Estimated by a model fitted to DFT

Within ML-estimated HSE06, the O_{i}-Zn_{Zr} complex in ordered Hf0.5Zr0.5O2 (Pc, No. 7) (an ordered alloy) (remark: shallow levels aren't counted) is found to have a transition level below conduction band (-2/-4) of 2.96 eV. The In_{i}-Fe_{i} complex in cubic indium oxide was studied in estimated HSE06 (remark: shallow levels aren't counted), where its transition level below conduction band (+5/+4) equals 1.31 eV. Within estimated HSE06, the S_{O}-Lu_{Si} complex in low quartz (silica) (remark: shallow levels aren't counted) is found to have a transition level below conduction band (+2/+1) of 6.43 eV. Within ML-HSE06, the F_{C}-Au_{Si} complex in 4H-silicon carbide (remark: shallow levels aren't counted) is found to have a transition level below conduction band (+1/0) of 1.92 eV.